Values estimated by a neural network:

We ran ML-r²SCAN shifted to the HSE06 gap with spin–orbit coupling on tetragonal At7Ba2BiCs2K4 [I-4, no. 82] and found that its predicted energy difference ΔE (absorption onset minus band gap) is 0.083 eV.
We ran ML-r²SCAN+rVV10 shifted to the HSE06 gap on rhombohedral AsLuO3 [R-3, no. 148] and found that its predicted energy difference ΔE (absorption onset minus band gap) is 0.270 eV.
We ran ML-r²SCAN shifted to the HSE06 gap on hexagonal Ba4NbO14Ta3 [P63mc, no. 186] and found that its predicted energy difference ΔE (absorption onset minus band gap) is 0.313 eV.
We ran ML-r²SCAN+U shifted to the HSE06 gap on orthorhombic Bi2FeO5 [Cmc21, no. 36] and found that its predicted energy difference ΔE (absorption onset minus band gap) is 0.110 eV.
When monoclinic AgOSeY [P21, no. 4] is calculated with ML-r²SCAN shifted to the HSE06 gap, the predicted energy difference ΔE (absorption onset minus band gap) is 0.169 eV.
When Ag2PdF4 [P21/c] is calculated with ML-r²SCAN shifted to the HSE06 gap, the predicted energy difference ΔE (absorption onset minus band gap) is 0.287 eV.
When monoclinic barium metaborate [Cc, no. 9] is calculated with ML-r²SCAN shifted to the HSE06 gap, the predicted energy difference ΔE (absorption onset minus band gap) is 0.537 eV.
When SnLaO2(GaO3) [Cm] is calculated with ML-r²SCAN+rVV10 shifted to the HSE06 gap, the predicted energy difference ΔE (absorption onset minus band gap) is 0.302 eV.
We ran ML-r²SCAN+rVV10 shifted to the HSE06 gap on rhombohedral strontium metaborate [R-3, no. 148] and found that its predicted energy difference ΔE (absorption onset minus band gap) is 0.578 eV.
When monoclinic C7H19Cl2Br3SeTiS [Cc, no. 9] is calculated with ML-r²SCAN+rVV10 shifted to the HSE06 gap, the predicted energy difference ΔE (absorption onset minus band gap) is 0.016 eV.
We ran ML-r²SCAN+rVV10 shifted to the HSE06 gap on C12H12B2O7 [P21212] and found that its predicted energy difference ΔE (absorption onset minus band gap) is 0.048 eV.
We ran ML-r²SCAN shifted to the HSE06 gap on Rb3Zn2NiF9 [P-3m1] and found that its predicted energy difference ΔE (absorption onset minus band gap) is 0.294 eV.
When rhombohedral As2Ba2O8Sr [R3m, no. 160] is calculated with ML-r²SCAN shifted to the HSE06 gap, the predicted energy difference ΔE (absorption onset minus band gap) is 0.363 eV.
When monoclinic ErFS [P21, no. 4] is calculated with ML-r²SCAN shifted to the HSE06 gap (remark: 4f levels left out), the predicted energy difference ΔE (absorption onset minus band gap) is 0.340 eV.
When monoclinic C10H10N4 [C2/c, no. 15] is calculated with ML-r²SCAN+rVV10 shifted to the HSE06 gap, the predicted energy difference ΔE (absorption onset minus band gap) is 0.077 eV.
We ran ML-r²SCAN shifted to the HSE06 gap on monoclinic CeFr2O4Rb2 [C2/m, no. 12] and found that its predicted energy difference ΔE (absorption onset minus band gap) is 0.340 eV.